Estimated by a model fitted to DFT

{"compound": "monoclinic HfO2", "space_group": "P2_1/c", "system": "Pd hopping between interstitial positions, net charge 0", "method": "surrogate r²SCAN", "migration barrier [eV]": 2.24}
{"compound": "3C-SiC", "space_group": "F-43m", "system": "Cr hopping between interstitial positions, doubly positive", "method": "ML-r²SCAN", "migration barrier [eV]": 2.82}
{"compound": "In2O3", "space_group": "Ia-3", "system": "Bi migration by the interstitial mechanism, bixbyite, charge +5", "method": "ML-predicted r²SCAN", "migration barrier [eV]": 1.94}
{"compound": "wurtzite BeO", "space_group": "P6_3mc", "system": "F–vacancy pair moving on the O sublattice, triply positive", "method": "ML-predicted r²SCAN", "migration barrier [eV]": 1.89}